crystal & method & remark & formation energy [eV/atom] \\
\hline
70ZrO2–30TiO2 glass (mol%) & ML-r²SCAN+rVV10 & a learned potential made the glass & -3.6 \\
Si0.56Al0.22Y0.22O1.384N0.264 glass & ML-r²SCAN+rVV10 & a learned potential made the glass & -2.9 \\
65SiO2–15.6La2O3–9.4B2O3–10SrO glass (mol%) & ML-r²SCAN+rVV10 & a learned potential made the glass & -3.2 \\
Ca0.51Zr0.29Mg0.16Sr0.04O1.177N0.075 glass & ML-r²SCAN+rVV10 & a learned potential made the glass & -3.2 \\
amorphous B78H22 at 3.217 g/cm³ & ML-r²SCAN+rVV10 & a learned potential made the glass & 0.3 \\
amorphous Ge33Ta38S29 & ML-r²SCAN+rVV10 & a learned potential made the glass & -0.4 \\
65.3SnO2–29.5ZnO–5.3Ga2O3 glass (mol%) & ML-r²SCAN+rVV10 & a learned potential made the glass & -1.7 \\
56ZnO–19Ga2O3–25SnO2 glass (mol%) & ML-r²SCAN+rVV10 & a learned potential made the glass & -1.8 \\
44.2B2O3–22.1La2O3–10.6Nb2O5–23HfO2 glass (mol%) & ML-r²SCAN+rVV10 & a learned potential made the glass & -3.1 \\
P5S52Te43 glass & ML-r²SCAN+rVV10 & a learned potential made the glass & 0.1 \\
Si68C32 glass (2.911 g/cc) & ML-r²SCAN+rVV10 & a learned potential made the glass & 0.2 \\
Ge28Si17Se47Te8 glass & ML-r²SCAN+rVV10 & a learned potential made the glass & -0.2 \\
amorphous Si63Li19Ge18 oxide & ML-r²SCAN+rVV10 & a learned potential made the glass & -2.7 \\
B40Mo34W17Si9 glass & ML-r2SCAN & a learned potential made the glass & -0.1 \\
90.7ZnO–9.3Ga2O3 glass (mol%) & ML-r²SCAN+rVV10 & a learned potential made the glass & -1.6 \\
amorphous Sn56Al36Co8 oxide & ML-r²SCAN+rVV10 & a learned potential made the glass & -2.2 \\